Machine-learning estimates, not calculations

| Crystal | Method | Remark | Result |
|---|---|---|---|
| antifluorite Ir2P (100)/hexagonal ScB2 (11-20) stack | ML-r2SCAN+rVV10 | - | interface separation energy 5.7 J m⁻² |
| delafossite PtCoO2 (0001)/rhombohedral GaF3 (0001) stack | ML-r2SCAN+rVV10 | this method failed a lab check: work of separation | interface separation energy 2.43 J m⁻² |
| interface between Pd (111) and CuAl2-structured Ta2Si (101) | ML-r2SCAN+rVV10 | this method has passed no lab check, and failed one on pairs that react | work of interfacial separation per unit area 4.7 J m⁻² |
| fcc Pd (111)/cubic ScPt3 (111) stack | ML-r2SCAN+rVV10 | - | interface separation energy 4.18 J m⁻² |
| fcc Cu (110)/L12 NbRh3 (110) stack | ML-r2SCAN+rVV10 | - | interface separation energy 3.85 J m⁻² |
| Fm-3m La(100) on Fd-3m NdMg2(111) | ML-r2SCAN+rVV10 | - | interface separation energy 1.73 J m⁻² |
| β-Lu2Si2O7 (010)/orthorhombic GdAlO3 (001) stack | ML-r2SCAN+rVV10 | - | interface separation energy 1.58 J m⁻² |
| cubic SrMg (100)/tetragonal Pb2ZrTiO6 (100) [perovskite (110)] stack | ML-r2SCAN+rVV10 | this method failed a lab check: work of separation | interface separation energy 2.29 J m⁻² |
| bcc Mo (100)/rock-salt HoS (100) stack | ML-r2SCAN+rVV10 | - | interface separation energy 2.37 J m⁻² |
| L10 NbIr (101)/tetragonal RbAlF4 (111) stack | ML-r2SCAN+rVV10 | this method failed a lab check: work of separation | interface separation energy 0.69 J m⁻² |
| Heusler Co2FeSi (100)/orthorhombic Bi2TeO5 (100) stack | ML-r2SCAN+rVV10 | this method failed a lab check: work of separation | interface separation energy 1.59 J m⁻² |
| Pa-3 PdAs2(100) on Pm-3m BaZrO3(110) | ML-r2SCAN+rVV10 | this method failed a lab check: work of separation | interface separation energy 0.94 J m⁻² |
| MAX-phase Ti2AlN (0001)/tetragonal TaO2 (100) stack | ML-r2SCAN+rVV10 | - | interface separation energy 4.39 J m⁻² |
| body-centered tetragonal In (101)/cubic YPd3 (111) stack | ML-r2SCAN+rVV10 | - | interface separation energy 2.34 J m⁻² |
| rhombohedral LaAlO3 (0001)/orthorhombic GeF2 (101) stack | ML-r2SCAN+rVV10 | - | interface separation energy 1.3 J m⁻² |
| chalcopyrite AgGaTe2 (101)/rhombohedral Ca2PI (0001) stack | ML-r2SCAN+rVV10 | - | interface separation energy 0.2 J m⁻² |
| Im-3m Na(110) on Pnma Pt3Ge2(100) | ML-r2SCAN+rVV10 | - | interface separation energy 1.95 J m⁻² |
| interface between Co (0001) and Al-terminated aluminium diboride-structured AlB2 (0001) | ML-r2SCAN+rVV10 | this method has passed no lab check, and failed one on pairs that react | work of interfacial separation per unit area 4.36 J m⁻² |
| cubic YbHg (100)/β-Ta2N (11-2-1) stack | ML-r2SCAN+rVV10 | - | interface separation energy 2.31 J m⁻² |
| fcc Pt (111)/rhombohedral Y2C (10-14) stack | ML-r2SCAN+rVV10 | - | interface separation energy 4.04 J m⁻² |
| rhombohedral B6As (10-11)/tetragonal CdZnTe2 (112) [zincblende (110)] stack | ML-r2SCAN+rVV10 | - | interface separation energy 1.69 J m⁻² |
| interface between La (111) and anti-anatase-structured Mo2N (100) | ML-r2SCAN+rVV10 | this method has passed no lab check, and failed one on pairs that react | work of interfacial separation per unit area 2.56 J m⁻² |
| Heusler Co2MnSn (111)/L12 CuAu3 (110) stack | ML-r2SCAN+rVV10 | - | interface separation energy 3.24 J m⁻² |
| hexagonal Zr (0001)/hexagonal MoC (11-20) stack | ML-r2SCAN+rVV10 | - | interface separation energy 4.75 J m⁻² |
| hexagonal MoSe2 (0001)/rhombohedral KTbS2 (10-14) stack | ML-r2SCAN+rVV10 | - | interface separation energy 0.28 J m⁻² |
| cubic LuRh2 (100)/hexagonal HfB2 (11-20) stack | ML-r2SCAN+rVV10 | - | interface separation energy 4.75 J m⁻² |
| P63/mmc V2AlC(0001) on Fm-3m Co2FeAl(110) | ML-r2SCAN+rVV10 | - | interface separation energy 5.31 J m⁻² |
| oP10-CrB4 (100)/hexagonal WSe2 (0001) stack | ML-r2SCAN+rVV10 | this method failed a lab check: work of separation | interface separation energy 1.5 J m⁻² |
| Fm-3m Ag(111) on I-42d SiO2(110) | ML-r2SCAN+rVV10 | this method failed a lab check: work of separation | interface separation energy 0.82 J m⁻² |
| hexagonal Zr5Si3 (0001)/rhombohedral RbLuSe2 (0001) stack | ML-r2SCAN+rVV10 | this method failed a lab check: work of separation | interface separation energy 0.81 J m⁻² |
| WC-type MoP (0001)/CrB-type TaB (010) stack | ML-r2SCAN+rVV10 | - | interface separation energy 6.13 J m⁻² |
| NaTl-type LiGa (111)/cubic CdSe (111)A stack | ML-r2SCAN+rVV10 | this method failed a lab check: work of separation | interface separation energy 1.11 J m⁻² |